Estimates from a network trained on simulations for known or invented materials:

When the N(P) defect in Sr16BeZn7P16 (P1, no. 1) (under the most favorable growth conditions for the defect) is calculated with ML-r2SCAN with HSE06 band edges (remark: further charges may be stable), the ΔHf (EF = E_VBM + Eg/2) is 1.9 eV.

We ran ML-r²SCAN on K in Pd at 500 K and found that its grain boundary segregation free energy is -1.0 eV.

We ran ML-r2SCAN+rVV10 on Sb2HfI6 (R-3) and found that its CBM effective mass is 1.2 m_e.

We ran ML-r2SCAN+rVV10 on amorphous Si55C35H10 (ρ = 2.301 g/cm³) (remark: a learned potential made the glass) and found that its formation energy is 0.2 eV per atom.